Machine-learning estimates, not calculations

Task: estimate the ML-estimated r2SCAN+rVV10 result for hexagonal Ti5Si3(10-10) deposited on bcc Cs(110).
Answer: ideal work of separation 0.98 J m⁻²

Q: What does ML-estimated r2SCAN+rVV10 give for bcc W(110) deposited on TiSi2(021) (Cmcm)?
A: The ideal work of separation is 4.32 J m⁻².

Q: What does ML-estimated r2SCAN+rVV10 give for cubic ScPt(110) deposited on tetragonal TaTe4(110)?
A: The ideal work of separation is 1.4 J m⁻².

Task: estimate the ML-estimated r2SCAN+rVV10 result for Ir(111) on B-ended Mo2B(001) (remark: this method has passed no lab check, and failed one on pairs that react).
Answer: ideal work of separation 4.8 J m⁻²

Task: estimate the ML-estimated r2SCAN+rVV10 result for marcasite-type OsSb2(010) deposited on tetragonal CuInS2(101).
Answer: ideal work of separation 0.91 J m⁻²

Task: estimate the ML-estimated r2SCAN+rVV10 result for P-6m2 WC(10-10) on P4/mmm MnIr(110).
Answer: ideal work of separation 4.49 J m⁻²

Q: What does ML-estimated r2SCAN+rVV10 give for cubic Ca(110) deposited on tetragonal PbTiO3(100) (remark: this method failed a lab check: work of separation)?
A: The ideal work of separation is 2.21 J m⁻².

Q: What does ML-estimated r2SCAN+rVV10 give for Fd-3m C(100) on I4/mcm TlInTe2(110)?
A: The ideal work of separation is 1.71 J m⁻².